Learned estimates of DFT results (not calculations).

ML-r2SCAN with HSE06's shift gives a-BaO–PbO–Al<sub>2</sub>O<sub>3</sub> (51.4 mol% BaO, 34.3 mol% PbO, 14.3 mol% Al<sub>2</sub>O<sub>3</sub>) (remark: a learned potential made the glass; this method failed a lab check) a predicted optical gap E<sub>opt</sub> from Tauc extrapolation of 3.02 eV. ML-r2SCAN with HSE06's shift predicts that a-Sc<sub>2</sub>O<sub>3</sub>-Bi<sub>2</sub>O<sub>3</sub> (molar ratio 55:45) (remark: a learned potential made the glass; this method failed a lab check) has a predicted optical gap E<sub>opt</sub> from Tauc extrapolation of 3.48 eV. ML-r2SCAN with HSE06's shift predicts that amorphous Ge21Se53Te26 (remark: a learned potential made the glass; this method failed a lab check) has a predicted optical gap E<sub>opt</sub> from Tauc extrapolation of 1.22 eV. ML-r2SCAN with HSE06's shift gives amorphous Sn18As31In12Se39 (remark: a learned potential made the glass; this method failed a lab check) a predicted optical gap E<sub>opt</sub> from Tauc extrapolation of 0.68 eV. ML-r2SCAN with HSE06's shift gives a-Ga<sub>23</sub>Ge<sub>6</sub>Se<sub>71</sub> (at.%) (remark: a learned potential made the glass; this method failed a lab check) a predicted optical gap E<sub>opt</sub> from Tauc extrapolation of 1.46 eV. ML-r2SCAN with HSE06's shift predicts that a-Al<sub>2</sub>O<sub>3</sub>–SnO<sub>2</sub>–TiO<sub>2</sub> (46 mol% Al<sub>2</sub>O<sub>3</sub>, 35 mol% SnO<sub>2</sub>, 19 mol% TiO<sub>2</sub>) (remark: a learned potential made the glass; this method failed a lab check) has a predicted optical gap E<sub>opt</sub> from Tauc extrapolation of 4.12 eV. ML-r2SCAN with HSE06's shift predicts that a-Si<sub>0.54</sub>La<sub>0.4</sub>B<sub>0.06</sub>O<sub>0.61</sub>N<sub>0.77</sub> (remark: a learned potential made the glass; this method failed a lab check) has a predicted optical gap E<sub>opt</sub> from Tauc extrapolation of 3.97 eV. ML-r2SCAN with HSE06's shift predicts that amorphous Al63Ti26Si11 oxide (remark: a learned potential made the glass; this method failed a lab check) has a predicted optical gap E<sub>opt</sub> from Tauc extrapolation of 4.38 eV. ML-r2SCAN with HSE06's shift gives a-TiO<sub>2</sub>–Nb<sub>2</sub>O<sub>5</sub>–SiO<sub>2</sub> (64.6 mol% TiO<sub>2</sub>, 22 mol% Nb<sub>2</sub>O<sub>5</sub>, 13.4 mol% SiO<sub>2</sub>) (remark: a learned potential made the glass; this method failed a lab check) a predicted optical gap E<sub>opt</sub> from Tauc extrapolation of 4.13 eV. ML-r2SCAN with HSE06's shift predicts that a-Ge<sub>20</sub>As<sub>37</sub>Te<sub>28</sub>S<sub>15</sub> (at.%) (remark: a learned potential made the glass; this method failed a lab check) has a predicted optical gap E<sub>opt</sub> from Tauc extrapolation of 0.79 eV. ML-r2SCAN with HSE06's shift gives amorphous Al51Si30Sc19 oxynitride with 50% N (remark: a learned potential made the glass; this method failed a lab check) a predicted optical gap E<sub>opt</sub> from Tauc extrapolation of 4.39 eV. ML-r2SCAN with HSE06's shift gives a-La<sub>2</sub>O<sub>3</sub>–Ta<sub>2</sub>O<sub>5</sub>–GeO<sub>2</sub> (37 mol% La<sub>2</sub>O<sub>3</sub>, 31.1 mol% Ta<sub>2</sub>O<sub>5</sub>, 31.9 mol% GeO<sub>2</sub>) (remark: a learned potential made the glass; this method failed a lab check) a predicted optical gap E<sub>opt</sub> from Tauc extrapolation of 5.15 eV.